Estimates for ideal, clean interfaces

P6/mmm SrAg5(0001)/Fm-3m calcium sulfide (100)
functional: ML-r²SCAN+rVV10
remark: this method failed a lab check: work of separation
interfacial work of separation: 0.7 J m-2

P63/mmc CaIn2P2(10-10)/R-3m RbSmS2(10-14)
functional: ML-r²SCAN+rVV10
interfacial work of separation: 0.6 J m-2

Fm-3m Au(100) on Im-3m Fe(111)
functional: ML-r²SCAN+rVV10
interfacial work of separation: 3.3 J m-2

P6322 Ni3N(11-21) on P63/mmc Mg(10-11)
functional: ML-r²SCAN+rVV10
interfacial work of separation: 3 J m-2